melt-quenched amorphous Si$_{0.54}$Al$_{0.25}$P$_{0.21}$O$_{1.98}$ by ML-r²SCAN+rVV10 (remark: a learned potential made the glass) → formation energy -2.87 eV/atom
K2Cd2Si2O7 (P-31m) by ML-r²SCAN (remark: without LO-TO splitting) → highest zone-center phonon 998 cm⁻¹